ML-r²SCAN+rVV10 predicts that gold(001) deposited on zinc fluoride (110) (remark: this method failed a lab check) has a work of separation of 0.57 J/m^2.

ML-r²SCAN+rVV10 predicts that CuPd(110) on CeO2(111) (fluorite structure) (remark: this method failed a lab check) has a work of separation of 1.42 J/m^2.

ML-r²SCAN+rVV10 predicts that bismuth(0001) deposited on barium fluoride (111) (remark: this method failed a lab check) has a work of separation of 0.21 J/m^2.

ML-r²SCAN+rVV10 predicts that Pb(001) on NbN(110) (rock salt structure) (remark: this method failed a lab check) has a work of separation of 1.61 J/m^2.

ML-r²SCAN+rVV10 gives zinc(0001) deposited on Al-terminated vanadium aluminum carbide (0001) (remark: this method failed a lab check) a work of separation of 1.70 J/m^2.

ML-r²SCAN+rVV10 gives titanium nitride (001) deposited on ditantalum silicide (101) (remark: this method failed a lab check) a work of separation of 2.73 J/m^2.

ML-r²SCAN+rVV10 predicts that cobalt aluminide (110) deposited on lithium oxide (110) (remark: this method failed a lab check) has a work of separation of 1.28 J/m^2.

ML-r²SCAN+rVV10 gives platinum(111) deposited on N-terminated ditantalum nitride (11−21) (remark: this method failed a lab check) a work of separation of 3.21 J/m^2.

ML-r²SCAN+rVV10 predicts that copper(111) deposited on Nb-terminated Nb2AlC(0001) (remark: this method failed a lab check) has a work of separation of 4.31 J/m^2.

ML-r²SCAN+rVV10 gives silver(111) deposited on lithium aluminate (100) (remark: this method failed a lab check) a work of separation of 0.48 J/m^2.

ML-r²SCAN+rVV10 gives gallium(010) deposited on lithium phosphate (010) (remark: this method failed a lab check) a work of separation of 0.34 J/m^2.

ML-r²SCAN+rVV10 gives lithium(110) deposited on hafnium germanate (001) (remark: this method failed a lab check) a work of separation of 1.84 J/m^2.

ML-r²SCAN+rVV10 predicts that rhodium(111) deposited on tin monoxide (001) (remark: this method failed a lab check) has a work of separation of 2.26 J/m^2.

ML-r²SCAN+rVV10 predicts that lead(111) deposited on palladium monosilicide (011) (remark: this method failed a lab check) has a work of separation of 1.37 J/m^2.

ML-r²SCAN+rVV10 gives vanadium(110) deposited on magnesium silicon nitride (010) (remark: this method failed a lab check) a work of separation of 3.09 J/m^2.

ML-r²SCAN+rVV10 gives Ag(111) on MoSi-ended Mo5Si3(110) (W5Si3 structure) (remark: this method failed a lab check) a work of separation of 2.56 J/m^2.

ML-r²SCAN+rVV10 predicts that palladium(111) deposited on baddeleyite-structured hafnium oxide (111) (remark: this method failed a lab check) has a work of separation of 1.29 J/m^2.

ML-r²SCAN+rVV10 gives calcium(001) deposited on O-terminated PdCoO2(0001) (remark: this method failed a lab check) a work of separation of 4.17 J/m^2.

ML-r²SCAN+rVV10 predicts that calcium(001) deposited on zirconium silicate (100) (remark: this method failed a lab check) has a work of separation of 1.12 J/m^2.

ML-r²SCAN+rVV10 predicts that TiN(001) on B-ended NbB2(0001) (aluminium diboride structure) (remark: this method failed a lab check) has a work of separation of 2.32 J/m^2.

ML-r²SCAN+rVV10 gives niobium(110) deposited on titanium nitride (110) (remark: this method failed a lab check) a work of separation of 3.90 J/m^2.

ML-r²SCAN+rVV10 gives Rh(001) on Ti-ended Ti5Si3(0001) (Mn5Si3 structure) (remark: this method failed a lab check) a work of separation of 5.42 J/m^2.

ML-r²SCAN+rVV10 predicts that gold(111) deposited on strontium oxide (001) (remark: this method failed a lab check) has a work of separation of 0.84 J/m^2.

ML-r²SCAN+rVV10 gives magnesium(0001) deposited on iridium oxide (101) (remark: this method failed a lab check) a work of separation of 3.87 J/m^2.

ML-r²SCAN+rVV10 gives Fe(110) on YB-ended YB2(11−21) (aluminium diboride structure) (remark: this method failed a lab check) a work of separation of 3.59 J/m^2.

ML-r²SCAN+rVV10 predicts that CuAu(101) deposited on scandium diboride (10−11) (remark: this method failed a lab check) has a work of separation of 2.78 J/m^2.

ML-r²SCAN+rVV10 gives CuPd(110) deposited on Ta-terminated ditantalum nitride (0001) (remark: this method failed a lab check) a work of separation of 5.02 J/m^2.

ML-r²SCAN+rVV10 gives NiAl(110) on Co-ended CoSi(111) (FeSi structure) (remark: this method failed a lab check) a work of separation of 3.09 J/m^2.

ML-r²SCAN+rVV10 predicts that barium(110) deposited on Ga-terminated Ti2GaC(0001) (remark: this method failed a lab check) has a work of separation of 1.78 J/m^2.

ML-r²SCAN+rVV10 gives rhodium(111) deposited on zinc metatitanate (10−14) (remark: this method failed a lab check) a work of separation of 1.50 J/m^2.

ML-r²SCAN+rVV10 gives cerium(111) deposited on V-terminated vanadium diboride (0001) (remark: this method failed a lab check) a work of separation of 3.58 J/m^2.

ML-r²SCAN+rVV10 gives silver(111) deposited on potassium bromide (110) (remark: this method failed a lab check) a work of separation of 0.40 J/m^2.